{"formula": "Mo2C", "sg": "R-3m, No. 166", "case": "(0001)-oriented surface", "xc": "ML-DFT (r2SCAN)", "electron work function [eV]": 4.88}
{"formula": "BaIn", "sg": "Cmcm, No. 63", "case": "(010)-oriented surface", "xc": "ML-DFT (r2SCAN)", "electron work function [eV]": 2.13}
{"formula": "Y10Ga3Te3", "sg": "P-62m, No. 189", "case": "(10-12)-oriented surface", "xc": "ML-r²SCAN+rVV10", "electron work function [eV]": 3.34}
{"formula": "CaNb2Au2", "sg": "I4/mmm, No. 139", "case": "(001)-oriented surface", "xc": "ML-DFT (r2SCAN)", "electron work function [eV]": 2.87}
{"formula": "LiSr2Te3", "sg": "P4/mmm", "case": "(110) surface", "xc": "ML-DFT (r2SCAN)", "electron work function [eV]": 4.56}
{"formula": "ScFe2", "sg": "Fd-3m, No. 227", "case": "(331)-oriented surface", "xc": "ML-DFT (r2SCAN)", "electron work function [eV]": 3.48}
{"formula": "MnPt2Cu", "sg": "I4/mmm, No. 139", "case": "(114)-oriented surface", "xc": "ML-DFT (r2SCAN)", "electron work function [eV]": 4.75}
{"formula": "Sc3Zr2Sb3", "sg": "P63/mcm, No. 193", "case": "(10-10)-oriented surface", "xc": "ML-DFT (r2SCAN)", "electron work function [eV]": 4.05}
{"formula": "YNi4Au8", "sg": "I4/mmm, No. 139", "case": "(001)-oriented surface", "xc": "ML-DFT (r2SCAN)", "electron work function [eV]": 4.85}
{"formula": "AlZr3N2", "sg": "P63/mmc", "case": "(10-10) surface", "xc": "ML-DFT (r2SCAN)", "electron work function [eV]": 3.33}
{"formula": "ZrScInN", "sg": "P-3m1, No. 164", "case": "(0001)-oriented surface", "xc": "ML-r²SCAN+rVV10", "electron work function [eV]": 4.38}
{"formula": "HgTa2S4", "sg": "P1", "case": "(100) surface", "xc": "ML-r²SCAN+rVV10", "electron work function [eV]": 5.02}
{"formula": "BaAlSn2", "sg": "Cmcm", "case": "(001) surface", "xc": "ML-DFT (r2SCAN)", "electron work function [eV]": 3.55}
{"formula": "MnIrBi4", "sg": "P21212, No. 18", "case": "(102)-oriented surface", "xc": "ML-r²SCAN+rVV10", "electron work function [eV]": 4.27}
{"formula": "Co5Ni2V5", "sg": "P4/mmm", "case": "(113) surface", "xc": "ML-DFT (r2SCAN)", "electron work function [eV]": 4.67}
{"formula": "Ta4Al3Ag3Os6", "sg": "P3m1, No. 156", "case": "(0001)-oriented surface", "xc": "ML-DFT (r2SCAN)", "electron work function [eV]": 4.18}